Task: estimate the ML-DFT-r2SCAN result for IrNb₇ (space group #139).
Answer: bulk modulus 207 GPa

Q: What does ML-DFT-r2SCAN give for NaCaAg2HgRu3 (space group P6/mmm)?
A: The phonon-limited resistivity at 300 K is 20.7 μΩ cm.